crystal & symmetry & functional & remark & highest optical phonon frequency at Γ [cm⁻¹] \\
\hline
La2Ga2SbN5 & Pna21 & ML-HSEsol & without LO-TO splitting & 755 \\
calcium magnesium zinc oxide CaMg12Zn23O36 & No. 8 & ML-r2SCAN meta-GGA & without LO-TO splitting & 609 \\
AuGeAs & No. 160 & ML-HSE06+D3 & without LO-TO splitting & 326 \\
MnTi4(AsO4)6 & R-3 & ML-r²SCAN+U & without LO-TO splitting & 1027 \\
Sm6MgGe2S14 & P3 & ML-r2SCAN meta-GGA & without LO-TO splitting & 437 \\
NaCrPdSe2S2 & No. 44 & ML-r2SCAN meta-GGA & without LO-TO splitting & 357 \\
cesium cobalt scandium selenide CsCoScSe3 & No. 63 & ML-r²SCAN+rVV10 & without LO-TO splitting & 275 \\
radium sulfide RaS & No. 221 & ML-r2SCAN meta-GGA & without LO-TO splitting & 110 \\
Ca2MgAs2 & Cmc21 & ML-r²SCAN+rVV10 & without LO-TO splitting & 307 \\
K2GeSi6O15 & No. 9 & ML-r2SCAN meta-GGA & without LO-TO splitting & 1203 \\
magnesium aluminum oxide Mg3Al4O9 & No. 11 & ML-PBEsol+U & without LO-TO splitting & 829 \\
zinc copper oxide ZnCu3O4 & No. 65 & ML-r2SCAN meta-GGA & without LO-TO splitting & 592 \\